According to ML-HSE06+SOC, the Si0.96875Sn0.03125/ZnS0.0625Se0.375Te0.5625 interface on Ge(001) (remark: this method failed a lab check) has a conduction-band edge of ZnS0.0625Se0.375Te0.5625 above that of Si0.96875Sn0.03125 of 0.87 eV.
At the ML-r2SCAN+rVV10, quasi-harmonic to first order level, As6CaY5 in C2/m shows an average linear CTE at 300 K (r2SCAN) of 9.9 ppm/K.
At the ML-r2SCAN, from the Fermi surface level, DyMgN4Zr6 in P1 shows a mean plasma frequency of 2.18 eV.
At the ML-r²SCAN level, non-crystalline Fe0.41Co0.39P0.2 (remark: a learned potential made the glass) shows a formation energy per atom of -0.12 eV per atom.
At the ML-r2SCAN+rVV10 level, BL MgTiS3 (remark: this method failed a lab check) shows an energy per unit area required to separate the layers of 0.307 J m⁻².
At the ML-r²SCAN level, a (10-12)-oriented BiCoPb8Pd9Zr9 surface in P31m shows a γ_surf of 1.45 J m⁻².
At the ML-r²SCAN level, As2O8SnZr in C2/m shows a CBM effective mass of 1.20 m0.
According to ML-r2SCAN with HSE06 band edges, substitutional nitrogen on the phosphorus site (NP) in CaGa6P6Sr2 in P2/m (remark: further charges may be stable) has a (0/+1) CTL above the VBM of 0.01 eV.